# Properties predicted by machine learning for known or invented materials

Compound	Space group	Method	Estimated gap slope with log volume [eV]
Na2ZnGeO2S2	Fmm2	ML-r2SCAN	-3.81
PSbSe	#1	ML-r2SCAN+rVV10	3.80
strontium lanthanum silver sulfide SrLaAgS<sub>3</sub>	#11	ML-r2SCAN+rVV10	1.76
Bi<sub>2</sub>H<sub>7</sub>Li<sub>7</sub>O<sub>8</sub>Ti	#2	ML-r2SCAN+rVV10	1.90